Estimated by a model fitted to DFT

{"formula": "diamond", "case": "nearest-neighbor pair of a K_i interstitial and interstitial C", "xc": "ML-HSE06", "binding energy of the 0 complex [eV]": 3.15}
{"formula": "β-Ga2O3", "sg": "C2/m", "case": "rhenium in place of one gallium atom paired with a Ga_i interstitial", "xc": "ML-predicted HSE06", "energy gain upon Re_Ga(+1) + Ga_i(+3) → Re_Ga–Ga_i(+4) [eV]": -0.84}
{"formula": "β-trisilicon tetranitride", "sg": "#176", "case": "defect pair of vanadium at an interstitial site and C on the N site", "xc": "ML-estimated HSE06", "pair binding energy ((C_N–vanadium_i)•• formed from C_N× + vanadium_i••, positive = bound) [eV]": 0.89}
{"formula": "c-Si", "case": "As on Si's site next to Nb on Si's site", "xc": "ML-predicted HSE06", "binding energy (positive if they attract) (As_Si(+1) + Nb_Si(+1) → As_Si–Nb_Si(+2)) [eV]": -0.23}
{"formula": "InGaZnO4", "sg": "P2/m", "case": "F_O-Zr_In pair, an ordered alloy", "xc": "estimated HSE06", "binding energy (positive if they attract) (Fermi level at the conduction band's bottom) [eV]": -0.25}
{"formula": "hexagonal La2O3", "case": "Sc substituting for La paired with an O_i interstitial", "xc": "surrogate HSE06", "binding energy (positive if they attract) (between neutral defects) [eV]": 0.27}
{"formula": "θ-Al2O3", "sg": "C2/m", "case": "Cu atom at an interstitial site beside a Lu_Al substitution", "xc": "ML-HSE06", "binding energy for all-neutral constituents [eV]": 0.49}
{"formula": "2H-MoS2", "sg": "P63/mmc", "case": "Zn in place of one Mo atom next to a F_i interstitial", "xc": "ML-estimated HSE06", "binding energy in the neutral charge state [eV]": 0.6}
{"formula": "HfZrO4", "sg": "Pc", "case": "Mg substituting for Zr as a nearest neighbour of one Li atom in place of a host Zr atom, an ordered alloy", "xc": "ML-predicted HSE06", "fixed-charge binding energy for Li_Zr(0) + Mg_Zr(-1) → Li_Zr–Mg_Zr(-1) [eV]": 1.49}
{"formula": "wurtzite GaN", "case": "Mo on the Ga site next to Sr in place of one Ga atom", "xc": "ML-estimated HSE06", "binding energy (positive if they attract) (between neutral defects) [eV]": 2.53}
{"formula": "CaF2", "sg": "Fm-3m", "case": "substitutional O on the F site directly beside the Cd-on-Ca substitution", "xc": "ML-HSE06", "binding energy evaluated at mid-gap [eV]": 0.62}
{"formula": "zinc-blende GaAs", "case": "Zn substituting for Ga with an interstitial K atom as its nearest neighbour", "xc": "ML-HSE06", "neutral complex dissociation energy [eV]": 1.77}